Estimated by a model fitted to DFT

Calculations on ruthenium diffusing interstitially in 4H-carborundum (net charge +4) with ML-r2SCAN meta-GGA yield a migration barrier of 3.04 eV.